Q: What does ML-r2SCAN meta-GGA give for CuPt2Sc [R3]?
A: The elastic constant C44 is 56 GPa.

Task: estimate the ML-r2SCAN meta-GGA result for CoSc3Si3 [C2/m].
Answer: elastic constant C44 91 GPa

Q: What does ML-r²SCAN+rVV10 give for Ag8AuTe6 [R-3]?
A: The elastic constant C44 is 10 GPa.

Q: What does ML-r²SCAN+rVV10 give for Ba9ZnGa2Sb3As2 [Amm2]?
A: The elastic constant C44 is 15 GPa.